Estimates, from a fitted model

# ML-estimated formation enthalpy [eV/atom]; ML-estimated bulk modulus [GPa]; ML-estimated thermal conductivity [W m⁻¹ K⁻¹]
GeAu (Cmcm): -0.01 95 38
KP5S8: -0.42 15.4 1.6
NiSe3Br: -0.33 26.4 2.0
LaH7C6: -0.20 24.8 2.4
InPt2: -0.49 187 14
PtIn4: -0.34 69 18
Ta5Al3: -0.27 182 15
Dy3Al5O12: -3.66 189 9